Q: What does ML-r2SCAN+rVV10 give for the (100) surface of Be2YInTe5 (Cmc21) (from the bulk band edges)?
A: The ionization energy is 5.15 eV.

Q: What does ML-r2SCAN+U give for the (11-20) surface of CaTiV(PO4)3 (R3c) (from the bulk band edges)?
A: The ionization energy is 7.21 eV.

Task: estimate the ML-HSE06 result for a (114)-oriented Al3KP2Se2 surface (P-4m2) (from the bulk band edges).
Answer: ionization energy 5.43 eV

Q: What does ML-r2SCAN give for a (01-11)-oriented Ca2Li3PN4 surface (P-3m1) (from the bulk band edges)?
A: The ionization energy is 2.68 eV.

Q: What does ML-HSE06 give for a (010)-oriented YNbO8S2 surface (Cmce) (from the bulk band edges)?
A: The ionization energy is 7.25 eV.

Task: estimate the ML-HSE06 result for a (102)-oriented Y6N3S4Br surface (Pnma) (from the bulk band edges).
Answer: ionization energy 5.45 eV

Task: estimate the ML-r2SCAN result for the (010) surface of Ba4Lu6O13 (Iba2) (from the bulk band edges).
Answer: ionization energy 4.75 eV

Task: estimate the ML-r2SCAN result for a (201)-oriented C12H12O3 surface (P-1) (from the bulk band edges).
Answer: ionization energy 5.70 eV

Q: What does ML-r2SCAN+U give for a (71-1)-oriented Ni2As2O7 surface (C2/m) (from the bulk band edges)?
A: The ionization energy is 8.31 eV.

Task: estimate the ML-HSE06 result for a (010)-oriented C12H12CdF2Al6 surface (P-1) (from the bulk band edges).
Answer: ionization energy 5.33 eV

Task: estimate the ML-r2SCAN+U result for a (001)-oriented BaMnO4B surface (Pnma) (from the bulk band edges).
Answer: ionization energy 4.61 eV

Q: What does ML-HSE06 give for the (310) surface of CuNiO2 (C2/m) (from the bulk band edges)?
A: The ionization energy is 5.68 eV.

Q: What does ML-HSE06 give for a (001)-oriented Ga3Mg12Sb2As6P3 surface (P1) (from the bulk band edges)?
A: The ionization energy is 4.72 eV.

Q: What does ML-r2SCAN+rVV10 give for the (01-13) surface of SnSe2 (P-3m1) (from the bulk band edges)?
A: The ionization energy is 6.23 eV.

Q: What does ML-HSE06 give for the (20-1) surface of BaCu2F6 (C2/m) (from the bulk band edges)?
A: The ionization energy is 8.44 eV.

Q: What does ML-r2SCAN+rVV10 give for a (100)-oriented Al2Te3 surface (P21/c) (from the bulk band edges)?
A: The ionization energy is 5.51 eV.

Task: estimate the ML-HSE06 result for the (001) surface of ThHfO4 (I41/a) (from the bulk band edges).
Answer: ionization energy 8.18 eV

Q: What does ML-r2SCAN+U give for the (0001) surface of ZnCoMnF6 (P-31c) (from the bulk band edges)?
A: The ionization energy is 6.82 eV.

Q: What does ML-r2SCAN give for the (001) surface of Ba5Al3F19 (I4/m) (from the bulk band edges)?
A: The ionization energy is 7.76 eV.

Task: estimate the ML-HSE06 result for a (001)-oriented AcCeNa2Se4 surface (P2/m) (from the bulk band edges).
Answer: ionization energy 3.91 eV

Q: What does ML-r2SCAN give for a (10-10)-oriented La3WO9As surface (P63) (from the bulk band edges)?
A: The ionization energy is 6.08 eV.

Q: What does ML-r2SCAN+rVV10 give for a (110)-oriented GaBeCdCuTe4 surface (I-4) (from the bulk band edges)?
A: The ionization energy is 5.04 eV.

Q: What does ML-HSE06 give for the (010) surface of Na2RuO4 (Pnma) (from the bulk band edges)?
A: The ionization energy is 6.24 eV.

Task: estimate the ML-r2SCAN+U result for a (012)-oriented Ba3Na5KO6 surface (P21/m) (from the bulk band edges).
Answer: ionization energy 2.93 eV